{"compound": "Na2PtO2 (001) (Immm) covered by aluminum (100) (Fm-3m)", "method": "ML-r2SCAN+rVV10 with HSE06 band edges", "remark": "this method failed a lab check", "electron injection barrier [eV]": 1.88}
{"compound": "U2O3Br4", "space_group": "C2/m, monoclinic", "system": "(100) surface", "method": "ML-r²SCAN", "surface energy γ [J/m²]": 0.06}
{"compound": "Ca5P3O12F (0001) (P6_3/m) covered by Y2BiO2 (001) (I4/mmm)", "method": "ML-r2SCAN+rVV10 with HSE06 band edges", "remark": "this method failed a lab check", "electron injection barrier [eV]": 2.15}
{"compound": "Cu3BiLa2O6", "space_group": "Fddd, orthorhombic", "method": "ML-r2SCAN+U", "modulus of rigidity [GPa]": 24.7}
{"compound": "a-SiO2/a-HfO2 interface with Mg–Ho oxide interlayer (cation ratio 75:25)", "method": "ML-r²SCAN", "remark": "a learned potential made the glass; this method failed a lab check; the HfO2 is largely crystalline", "ΔVT [V]": -0.341}
{"compound": "amorphous Si89Zr6B5 oxide", "method": "ML-r2SCAN+rVV10", "remark": "a learned potential made the glass", "elastic modulus [GPa]": 63}
{"compound": "palladium (100)/tin selenide monolayer", "method": "ML-r2SCAN+rVV10", "rigid work of separation [J/m²]": 2.52}
{"compound": "Ba3In9Bi2", "space_group": "Immm", "system": "(010) surface", "method": "ML-r²SCAN", "surface energy γ [J/m²]": 0.44}